Machine-learning estimates, not calculations

ML-hybrid DFT (HSE06) run on disilicon dinitride oxide (Si2N2O) [Cmc2_1], nitrogen–germanium defect pair (N_O–Ge_Si) (remark: shallow levels aren't counted) finished: E_CBM - E(0/+1) = 6.37 eV
ML-hybrid DFT (HSE06) run on 4H-silicon carbide [P6_3mc], potassium–vacancy defect pair (K_i–V_C) finished: E_b (energy released on pairing) for E_F at midgap = 0.97 eV
ML-hybrid DFT (HSE06) run on HfZrO4 [Pc], Ti on Zr's site next to Zn on Zr's site, an ordered alloy finished: E_b (energy released on pairing) for Ti_Zr (q = 0) + Zn_Zr (q = +1) -> (Ti_Zr-Zn_Zr) (q = +1) = 0.4 eV
ML-predicted hybrid DFT (HSE06) run on zinc-blende GaSb [F-43m], Ga on Sb's site next to interstitial N (remark: shallow levels aren't counted) finished: E(0/+1) - E_VBM = 0.12 eV